| crystal | system | theory | remark | E<sub>form</sub> at the VBM (q = +1) [eV] |
|---|---|---|---|---|
| spinel zinc aluminum sulfide | indium substitutional on zinc (In<sub>Zn</sub>), under the most favorable growth conditions for the defect | ML-r2SCAN with HSE06 band edges | further charges may be stable | -1.78 |